Surrogate-model predictions

Within surrogate r²SCAN+rVV10, a Fe (110) (Im-3m)/Ir3Si (001) (I4/mcm) stack is found to have a W_sep of 5.2 J/m^2.
an Ag2BaSnSe4 (010) (I222)/MgI2 (0001) (P-3m1) stack was studied in surrogate r²SCAN+rVV10, where its W_sep equals 0.2 J/m^2.